| Formula | Symmetry | Case | Functional | Remark | Result |
|---|---|---|---|---|---|
| Sc3MgIn4 | I4/mmm | (112) surface | ML-RPBE | - | adsorption energy of CO by RPBE -1.4 eV |
| rhombohedral Ge5B4TeO14 | No. 166 | - | ML-DFT (r2SCAN) | - | static permittivity 6.4 |
| a-Ga–Ge–Si–Se (22 at.% Ga, 24 at.% Ge, 20 at.% Si and 34 at.% Se) | - | - | ML-r²SCAN+D3 | a learned potential made the glass | formation energy -0.2 eV/atom |
| tetragonal Ta(CN2)N | No. 84 | - | ML-hybrid DFT (HSE06) | - | electronic permittivity 6.0 |
| a-Al–Se (13 at.% Al and 87 at.% Se) | - | - | an ML model of a learned potential | - | density 3.9 g/cm³ |
| Mg4InIr | Pmc21 | (102) surface | ML-DFT (r2SCAN) | - | surface energy 1.0 J/m2 |
| tetragonal RhPdAl2 (102) surface | No. 123 | - | ML-r²SCAN+rVV10 | - | work function 4.9 eV |
| interface of InAs with Si0.9375Sn0.0625, strained to GaP (110) | - | - | ML-HSE06 + SOC | this method failed a lab check | electron barrier from the first layer into the second 0.4 eV |
| Ni alloyed with In (T = 600 K) | - | - | ML-DFT (r2SCAN) | - | free energy of segregation to grain boundaries -0.7 eV |
| tetragonal SrCo4B4 | No. 86 | - | ML-DFT (r2SCAN) | - | energy of formation -0.2 eV/atom |
| film of Mn3Pt on ZrO2 | - | - | ML-DFT (r2SCAN) | a learned potential made the glass; this method failed a lab check | effective work function 4.4 eV |
| Pnnm Pd2B(010)/Fd-3m Ge(100) interface, coincidence cell 4 | - | - | ML-r²SCAN+rVV10 | this method failed a lab check | work of separation 2.2 J/m² |
| triclinic NdYB2N4 | No. 1 | at 300 K | ML-DFT (r2SCAN) | - | isotopically pure lattice thermal conductivity 5 W/(m K) |
| monoclinic Zn2Sb2O7 (021) surface | No. 12 | - | ML-r²SCAN+rVV10 | - | surface energy 1.1 J/m2 |
| orthorhombic CaRh2B | No. 51 | - | ML-DFT (r2SCAN) | - | energy of formation -0.6 eV/atom |
| triclinic Au8SnSb2 (100) surface | No. 2 | - | ML-DFT (r2SCAN) | - | work function 4.6 eV |